Machine-learning estimates for real and hypothetical materials:

| Compound | Method | Remark | W_sep [J/m2] |
|---|---|---|---|
| SrF2(110) (Fm-3m) on a MgAl2O4(110) (Fd-3m) substrate | ML-r2SCAN+rVV10 | this method failed a lab check | 1.1 |
| Bi12SiO20(110) (I23) on a Tl2PtCl6(110) (Fm-3m) substrate | ML-r2SCAN+rVV10 | this method failed a lab check | 0.3 |
| RbHoSe2(10-14) (R-3m) on an AlN(10-10) (P63mc) substrate | ML-r2SCAN+rVV10 | this method failed a lab check | 0.9 |
| Nb3Au(100) (Pm-3n) on a TiGe2(010) (Fddd) substrate | ML-r2SCAN+rVV10 | this method failed a lab check | 3.5 |
| BiVO4(010) (C2/c) on a Bi2Te3(0001) (R-3m) substrate | ML-r2SCAN+rVV10 | this method failed a lab check | 0.3 |
| P63mc ZnS(10-10) [4H polytype] on I-42d AgGaS2(101) | ML-r2SCAN+rVV10 | this method failed a lab check | 0.7 |
| MgO2H2(0001) (P-3m1) on a Cu(100) (Fm-3m) substrate, fit 4 | ML-r2SCAN+rVV10 | this method failed a lab check | 0.4 |
| Al(111) (Fm-3m) on a ThS2(001) (Pnma) substrate | ML-r2SCAN+rVV10 | this method failed a lab check | 0.9 |
| TaSi2(10-10) (P6422) on a Ru(0001) (P63/mmc) substrate | ML-r2SCAN+rVV10 | this method failed a lab check | 4.9 |
| BN(110) (F-43m) on a LaAlO3(10-14) (R-3c) substrate | ML-r2SCAN+rVV10 | this method failed a lab check | 1.9 |
| BaTiO3(110) (P4mm) on an Al4C3(0001) (R-3m) substrate | ML-r2SCAN+rVV10 | this method failed a lab check | 0.9 |
| Cc Cu2SnS3(010) on I41/a HfGeO4(001) | ML-r2SCAN+rVV10 | this method failed a lab check | 0.6 |
| NbAs(101) (I41md) on a Bi2Al4O9(010) (Pbam) substrate | ML-r2SCAN+rVV10 | this method failed a lab check | 1.1 |
| La2O3(0001) (P-3m1) on a Bi2Te2S(0001) (R-3m) substrate | ML-r2SCAN+rVV10 | this method failed a lab check | 0.3 |
| Ti(0001) (P63/mmc) on a Cu2CdSiTe4(001) (I-42m) substrate | ML-r2SCAN+rVV10 | this method failed a lab check | 2.5 |
| Ho2O3(110) (Ia-3) on a FeSi2(201) (Cmce) substrate | ML-r2SCAN+rVV10 | this method failed a lab check | 1.7 |